Estimates from a network trained on simulations for known or invented materials (not first-principles results):

Within ML-GGA-PBEsol, an orthorhombic vanadium diboride(130) slab (Cmcm) is found to have a surface energy of 2.7 J m⁻².
Within ML-r²SCAN, a tetragonal Y4IrAlSi4(110) slab (P4/m) is found to have a surface energy of 1.4 J m⁻².
a monoclinic Zr3ScZnBiO10(010) slab (Pc) was studied in ML-r2SCAN+U, where its surface energy equals 1.2 J m⁻².
The (010) surface of HgZnSe2 (Pmn21) was studied in ML-r2SCAN+rVV10, where its surface energy equals 0.3 J m⁻².
Within ML-r²SCAN, the (10-12) surface of HfSi2 (P6/mmm) is found to have a surface energy of 1.2 J m⁻².
Within ML-r²SCAN, the (101) surface of LaY4Mg (P4/mmm) is found to have a surface energy of 1.0 J m⁻².
Within ML-r2SCAN+U+rVV10, a cubic magnesium hexafluorotitanate(111) slab (Fm-3m) is found to have a surface energy of 0.6 J m⁻².
Within ML-r²SCAN, a hexagonal PtAl6Si2(0001) slab (P-62m) is found to have a surface energy of 1.0 J m⁻².